Estimates, from a fitted model

Each compound, then its ML-estimated fundamental band gap [eV]
CsScP2O7 is 6.1
Na0.92Ag0.08PrSe2 is 2.2
Rb5BTe2Pt2S4 is 1.7
C2/m BaC(SbO4)2 is 3.7
Ba6Ti4Y1.9Ho0.1O17 is 3.8
PAuO4 is 2.7
Dy2Si2Ir3Cl9O25 is 2.5
Cu0.5075Ag1.5225Zn1.04Ge0.66Si0.31Se4 is 1.7
Mg5P6Cl4O34 is 8.2
K2CdSiS4 is 3.5
Cd0.07In0.93Te0.03As0.97 is 0.54
Gd2CaS2O12 is 6.4
Al4GeO4 is 3.0
NaScO0.25Se1.75 is 2.3
YSbO4 (C2/c, #15) is 4.3
BaBiCuSe3 (Pnma, #62) is 1.0